Surrogate-model predictions

formula  symmetry  case  theory  remark  result
corundum Al₂O₃  -  v(Al)-mediated K(Al) diffusion, q=-5  estimated r2SCAN meta-GGA  -  migration barrier 2.74 eV
3C-SiC  F-43m  silver–germanium defect pair (Ag(Si)–Ge(Si))  ML-estimated HSE06 hybrid DFT  -  complex binding energy (neutral pair from neutral constituents, > 0 is attractive) -0.09 eV
BN  F-43m  Ge on B's site next to Ge on B's site  estimated HSE06 hybrid DFT  shallow levels aren't counted  (+2/0) transition level below the conduction band 1.32 eV
zinc blende GaAs  -  beryllium–sodium defect pair (Be(Ga)–Na(Ga))  ML-predicted HSE06 hybrid DFT  -  complex binding energy (EF = Ev + Eg/2, > 0 is attractive) -0.41 eV
monoclinic HfO₂  -  v(O)-mediated C(O) diffusion, q=+2  surrogate r2SCAN meta-GGA  -  migration barrier 2.41 eV
α-quartz SiO₂  P3₂21  arsenic–vacancy defect pair (As(O)–v(O))  surrogate HSE06 hybrid DFT  -  complex binding energy ((As(O)–v(O))⁻¹ formed from As(O)⁻¹ + v(O)⁰, > 0 is attractive) 1.08 eV
α-quartz GeO₂  -  manganese interstitial migration, q=+3  ML-predicted r2SCAN meta-GGA  -  migration barrier 0.38 eV
hexagonal La₂O₃  P-3m1  hafnium–sulfur defect pair (Hf(La)–S(O))  ML-estimated HSE06 hybrid DFT  -  complex binding energy ((Hf(La)–S(O))⁺⁷ formed from Hf(La)⁺¹ + S(O)⁺⁶, > 0 is attractive) 0.34 eV
wurtzite AlN  -  oxygen–tin defect pair (O(N)–Sn(Al))  ML-estimated HSE06 hybrid DFT  -  complex binding energy ((O(N)–Sn(Al))⁺² formed from O(N)⁺¹ + Sn(Al)⁺¹, > 0 is attractive) -0.88 eV
m-ZrO₂  -  lutetium–zinc defect pair (Lu(Zr)–Zn(Zr))  surrogate HSE06 hybrid DFT  shallow levels aren't counted  (+1/0) donor level above the valence band 0.49 eV
HfSiO4  I41/amd  vacancy of Hf next to interstitial Cu  estimated HSE06 hybrid DFT  shallow levels aren't counted  (−1/−2) double acceptor level above the valence band 1.99 eV
wurtzite ZnO  P6₃mc  copper–tantalum defect pair (Cu(Zn)–Ta(Zn))  estimated HSE06 hybrid DFT  shallow levels aren't counted  (+1/0) donor level above the valence band 2.51 eV